Estimated by a model fitted to DFT

Q: What does ML-predicted HSE06 give for In on Si's site next to interstitial O in 4H-SiC (remark: shallow levels aren't counted)?
A: The position of the +1/0 level above the VBM is 0.37 eV.

Q: What does surrogate HSE06 give for interstitial Cu next to interstitial H in hexagonal GaN?
A: The binding energy (positive if they attract) (Fermi level at mid-gap) is -0.1 eV.

Q: What does ML-estimated HSE06 give for the nearest-neighbour pair of the Mn interstitial and Si on the Sn sublattice in rutile SnO2?
A: The binding energy when E_F lies at the conduction band's bottom is 0.8 eV.

Q: What does estimated HSE06 give for the Ca_Zr-La_Zr complex in HfZrO4 (Pc) (an ordered alloy)?
A: The binding energy (positive if they attract) (Ca_Zr(0) + La_Zr(0) → Ca_Zr–La_Zr(0)) is 0.62 eV.

Q: What does ML-HSE06 give for Cl on N's site next to In on Al's site in wurtzite AlN (P63mc)?
A: The pair binding energy at total charge 0 is 0.6 eV.

Q: What does surrogate HSE06 give for the 1NN complex of C on the O sublattice with the Y_Zn substitutional defect in wurtzite ZnO (P63mc) (remark: shallow levels aren't counted)?
A: The energy of the +2/+1 transition above the valence band top is 0.56 eV.

Task: estimate the estimated HSE06 result for a F_Ge substitution beside C in place of one Ge atom in germanium.
Answer: binding energy (positive if they attract) (between neutral defects) 0.94 eV

Q: What does surrogate r2SCAN give for F_Ag + V_Ag complex in Ag (fcc)?
A: The migration energy is 0.7 eV.

Task: estimate the surrogate HSE06 result for the I_O-Mg_Al pair in theta-Al2O3.
Answer: energy released by the reaction I_O(+2) + Mg_Al(0) → I_O–Mg_Al(+2) 1.7 eV

Task: estimate the estimated HSE06 result for Si substituting for Zr next to a W_Zr substitution in monoclinic ZrO2 (P21/c).
Answer: energy released by the reaction Si_Zr(+1) + W_Zr(+2) → Si_Zr–W_Zr(+3) 0.26 eV

Task: estimate the ML-estimated HSE06 result for a Ga_Mo substitution next to an O interstitial in 2H-MoS2 (P63/mmc).
Answer: energy lowering upon pairing, Ga_Mo(-1) + O_i(0) → Ga_Mo–O_i(-1) 0.2 eV

Q: What does ML-predicted HSE06 give for a single N atom replacing O paired with Cl on the O sublattice at nearest-neighbour distance in A-type La2O3?
A: The energy lowering upon pairing, Cl_O(+1) + N_O(+5) → Cl_O–N_O(+6) is 0.03 eV.

Q: What does ML-HSE06 give for interstitial O directly beside one Mn atom in an interstitial position in beta-Ga2O3 (C2/m) (remark: shallow levels aren't counted)?
A: The transition level above valence band (+2/+1) is 1.83 eV.

Task: estimate the ML-predicted HSE06 result for a complex of a vacancy left by a missing Zn atom and substitutional Sc on the In site at nearest-neighbour separation in crystalline InGaZnO4, with Ga and Zn ordered in rows.
Answer: defect-pair binding energy for Sc_In(0) + v_Zn(+1) → Sc_In–v_Zn(+1) -0.07 eV

Task: estimate the surrogate HSE06 result for Zr on the B site paired with a H_i interstitial in c-BAs.
Answer: neutral binding energy 1.94 eV

Q: What does estimated r2SCAN give for Mg_Si + V_Si complex carrying total charge 0 in Si (diamond-cubic)?
A: The migration barrier is 1.6 eV.

Task: estimate the ML-r2SCAN result for H(i) carrying total charge -1 in LaAlO3 (R-3c) (rhombohedral).
Answer: activation energy for migration 1 eV

Q: What does ML-predicted HSE06 give for C on Al's site next to Ni on Al's site in zinc-blende AlAs?
A: The binding energy evaluated at the conduction band's bottom is -0.01 eV.

Task: estimate the ML-HSE06 result for the nearest-neighbour configuration of a single N interstitial and B occupying one Si site in β-Si3N4.
Answer: association energy for B_Si(-1) + N_i(-3) → B_Si–N_i(-4) -1.09 eV

Q: What does estimated r2SCAN give for diffusing He interstitials in charge state 0 in InP (zinc-blende)?
A: The migration barrier is 0.78 eV.

Task: estimate the ML-predicted HSE06 result for a complex of carbon in place of one oxygen atom and a vacant indium site in bixbyite In2O3 (Ia-3).
Answer: binding energy (positive if they attract) (between neutral defects) 6.47 eV

Task: estimate the ML-HSE06 result for the Hf_Ga-Cl_i complex in zinc-blende GaAs (F-43m) (remark: shallow levels aren't counted).
Answer: +2/0 charge-state transition energy above the VBM 0.4 eV

Task: estimate the ML-estimated HSE06 result for a Lu_Hf substitution paired with an extra, interstitial F atom in HfSiO4 (I41/amd).
Answer: binding energy of the +1 complex 0.58 eV